Estimated by a model fitted to DFT

Crystal; Symmetry; Case; Functional; Result
bixbyite In2O3; Ia-3; Ca on In's site next to interstitial Na; ML-predicted hybrid DFT (HSE06); binding energy (positive if they attract) (Fermi level at the conduction band's bottom) 0.56 eV
4H-SiC; -; Co–H complex (Coᵢ–Hᵢ); estimated hybrid DFT (HSE06); binding energy (positive if they attract) (Fermi level at mid-gap) 0.84 eV
cubic B1 N1; F4̄3m; B–Y complex (B_N–Y_B); estimated hybrid DFT (HSE06); binding energy (positive if they attract) (B_N(+1) + Y_B(+2) → B_N–Y_B(+3)) 2.99 eV
beta-Ga₂O₃; -; Co–Ga complex (Coᵢ–Gaᵢ); ML-predicted hybrid DFT (HSE06); binding energy (positive if they attract) (Co_i(+1) + Ga_i(+1) + 2 e⁻ → Co_i–Ga_i(0)) 0.18 eV
zinc-blende GaSb; F4̄3m; Ta–Zn complex (Ta_Ga–Zn_Ga); surrogate hybrid DFT (HSE06); binding energy (positive if they attract) (Ta_Ga(0) + Zn_Ga(-1) + h⁺ → Ta_Ga–Zn_Ga(0)) 0.05 eV
alpha-quartz SiO₂; -; Fe–Ge complex (Fe_Si–Ge_Si); ML-predicted hybrid DFT (HSE06); binding energy (positive if they attract) (Fermi level at the valence band's top) 0.03 eV
sinoite (Si₂N₂O); -; Sc–Na complex (Sc_Si–Naᵢ); ML-predicted hybrid DFT (HSE06); binding energy (positive if they attract) (Sc_Si(-1) + Na_i(-1) → Sc_Si–Na_i(-2)) 0.02 eV
cubic GaAs; -; As–Ca complex (As_Ga–Ca_Ga); ML-hybrid DFT (HSE06); binding energy (positive if they attract) (As_Ga(+1) + Ca_Ga(-1) → As_Ga–Ca_Ga(0)) 0.4 eV